Estimates for ideal, clean interfaces

According to estimated r²SCAN+rVV10, the lithium(110)–hafnium germanate (001) (scheelite structure) interface (remark: this method failed a lab check: a work of adhesion's change between two substrates) has an interfacial work of separation of 2.56 J/m². At the estimated r²SCAN+rVV10 level, rhombohedral NaInSe<sub>2</sub>(10-14) with a hexagonal SrAs(10-10) overlayer shows an interfacial work of separation of 0.95 J/m². According to estimated r²SCAN+rVV10, P63/mmc Ru(10-11) on P-31c Ti6O(0001) has an interfacial work of separation of 6.35 J/m². According to estimated r²SCAN+rVV10, the lanthanum(111)–alumina(11−20) (corundum structure) interface (remark: this method failed a lab check: a work of adhesion's change between two substrates) has an interfacial work of separation of 1.62 J/m². According to estimated r²SCAN+rVV10, the CuZn(110)–N-terminated Ti<sub>3</sub>AlN(001) (antiperovskite structure) interface (remark: this method has passed no lab check, and failed one on pairs that react) has an interfacial work of separation of 2.38 J/m². According to estimated r²SCAN+rVV10, hexagonal tantalum disilicide (10-11) with a hexagonal magnesium(10-11) overlayer has an interfacial work of separation of 2.02 J/m². According to estimated r²SCAN+rVV10, Pm-3m YPt3(100) on P6/mmm YB2(11-20) has an interfacial work of separation of 4.08 J/m². According to estimated r²SCAN+rVV10, cubic strontium fluoride (110) with a tetragonal iron platinum (100) overlayer (remark: this method failed a lab check: work of separation) has an interfacial work of separation of 0.66 J/m². According to estimated r²SCAN+rVV10, λ-NdBO<sub>3</sub>(101) with a rhombohedral RbHoSe<sub>2</sub>(0001) overlayer has an interfacial work of separation of 0.29 J/m². According to estimated r²SCAN+rVV10, Pm-3m ZrRu(100) on I-42d AgAlTe2(110) (remark: this method failed a lab check: work of separation) has an interfacial work of separation of 2.68 J/m². At the estimated r²SCAN+rVV10 level, tetragonal tungsten disilicide (110) with a cubic tantalum nitride (100) overlayer shows an interfacial work of separation of 3.19 J/m². According to estimated r²SCAN+rVV10, rhombohedral antimony triiodide (0001) with a fcc palladium(111) overlayer (remark: this method failed a lab check: work of separation) has an interfacial work of separation of 1.04 J/m². According to estimated r²SCAN+rVV10, Al3Sc(111) on MgTiO3(10−14) (ilmenite structure) (remark: this method failed a lab check: a work of adhesion's change between two substrates) has an interfacial work of separation of 1.17 J/m². At the estimated r²SCAN+rVV10 level, fcc platinum(111) with a L12 trinickel silicide (111) overlayer shows an interfacial work of separation of 4.21 J/m². According to estimated r²SCAN+rVV10, Fm-3m Ir(110) on Fm-3m Ar(110) (remark: this method failed a lab check: work of separation) has an interfacial work of separation of 0.24 J/m². According to estimated r²SCAN+rVV10, P63mc MoN(10-10) on Pm-3m BaZrO3(110) (remark: this method failed a lab check: work of separation) has an interfacial work of separation of 1.74 J/m². According to estimated r²SCAN+rVV10, cubic SnF<sub>3</sub>(110) with an orthorhombic Cu<sub>2</sub>SnTe<sub>3</sub>(010) overlayer (remark: this method failed a lab check: work of separation) has an interfacial work of separation of 0.33 J/m². At the estimated r²SCAN+rVV10 level, hexagonal carbon(0001) with an α-Al(111) overlayer shows an interfacial work of separation of 0.25 J/m². According to estimated r²SCAN+rVV10, Im-3m Mo(110) on R-3 MnTiO3(01-12) (remark: this method failed a lab check: work of separation) has an interfacial work of separation of 2.2 J/m². At the estimated r²SCAN+rVV10 level, orthorhombic platinum tetrafluoride (010) with a hexagonal Ta<sub>2</sub>GaC(0001) overlayer (remark: this method failed a lab check: work of separation) shows an interfacial work of separation of 6.15 J/m². According to estimated r²SCAN+rVV10, the aluminum(111)–Sc-terminated scandium diboride (11−21) (aluminium diboride structure) interface (remark: this method has passed no lab check, and failed one on pairs that react) has an interfacial work of separation of 1.97 J/m². At the estimated r²SCAN+rVV10 level, tetragonal tin dioxide (101) with a monoclinic niobium diantimonide (20-1) overlayer (remark: this method failed a lab check: work of separation) shows an interfacial work of separation of 1.4 J/m². At the estimated r²SCAN+rVV10 level, orthorhombic nickel monosilicide (111) with a cubic Co<sub>2</sub>MnSi(211) overlayer shows an interfacial work of separation of 3.65 J/m². At the estimated r²SCAN+rVV10 level, cementite-type Cr<sub>3</sub>C(011) with a tetragonal tetrapalladium sulfide (001) overlayer shows an interfacial work of separation of 4.45 J/m².